Surrogate-model predictions

compound	method	remark	separation work [J/m2]
Hf(10-11) [P63/mmc] on ZnS(10-10) [P63mc]	ML-predicted r2SCAN+rVV10	this method failed a lab check: work of separation	2.02